CoSi2 on c-BN(110) | ML-r2SCAN | interface energy per unit area 3.93 J m⁻²
triclinic Ba2 O3 Pb1 (P-1) | ML-r2SCAN | optical dielectric constant 4.24
crystalline Hf3AlN4/SiO2 interface | ML-r2SCAN (remark: a learned potential made the glass; this method failed a lab check) | metal gate effective work function 4.40 eV
Ni8AlGe2 (Immm) | ML-r2SCAN | G-modulus 75 GPa